Estimates, from a fitted model

Columns: ML-estimated characteristic Debye temperature [K]; ML-estimated enthalpy of formation from the elements [eV/atom]; ML-estimated atomic volume Ω [Å^3]
Nb0.09Ge0.91: 359 -0.07 18.73
Sr0.92Pd0.08Co2P2: 342 -0.83 16.64
GdCu4Rh: 294 -0.27 14.81
LuMgFe4: 340 -0.10 15.18
Ca2CoH4P2O10 [P-1]: 500 -2.25 10.12
Ti3Ga6Pb2O19: 465 -2.25 11.38
BaIn9Sn2.4Ge1.6: 154 -0.21 27.1
SbO1.87S0.13: 241 -1.47 15.78
Ca0.94Sn0.06Te: 239 -1.78 31.9
DySn3Rh: 228 -0.67 22.4
TmIn7Co2: 235 -0.23 20.9
Sr0.27Ca0.73PPd3 [#62]: 240 -0.85 17.00
AgRu(CO4)2: 230 -0.94 14.02
BiPdSc: 252 -0.93 22.0
CsZrAgS3 [#62]: 206 -1.38 25.4
Er2W [#31]: 203 0.04 24.3
BaLaAgP2: 268 -1.18 26.4
Eu2P6Al3 [#167]: 337 -0.99 21.7
La(In3Ru)4 [Im-3]: 249 -0.26 21.8
SrMg2Lu: 218 -0.07 30.6
LiNiAsO4: 525 -1.72 10.60
Ca2CoSn3: 253 -0.52 24.4
SrCu2: 222 -0.06 21.4
Nb4Si3Mo: 488 -0.63 15.59